Estimates, from a fitted model

Chapter 3 focuses on ZrGe, with an ML-estimated thermionic work function of 3.83 eV.

Keep in mind that the ML-estimated thermal conductivity of Nb₂PdSe₆ is 6.9 W/(m K).

One useful number: Nd7O12 has an ML-estimated bulk modulus of 190 GPa.

hexagonal Fe₂LuO₆Tm (space group P6₃cm, no. 185)'s ML-estimated band gap is 1.9 electron-volts.

Caption: CGe₂Mo₂Pr unit cell. ML-estimated Debye temperature Θ_D: 330 kelvin.

Answer: the room-temperature ML-estimated enthalpy of formation ΔH_f of Gd₁₁O₂₀ is -3.4 eV/at..

The ML-estimated E_g of Li1.6Nb0.4K3CuSe12 takes the value 1.42 electron volts.

For comparison, hexagonal CoGeNi (P6₃mc, no. 186) has an ML-estimated Debye temperature θ_D of 360 K.

In Ba₉MgO₂₇SnTa₆ the ML-estimated band gap is 4.2 electronvolts at room temperature.

Working with Cu₂Ga₀.₁₁Ge₀.₈₉Se₃? Remember its ML-estimated Hill shear modulus is 22.0 GPa.

For the model, CSbTa₂ gets an ML-estimated Debye temperature of 358 K.

Furthermore, MgN₂Sr₂ exhibits an ML-estimated minimum direct gap of 1.21 eV.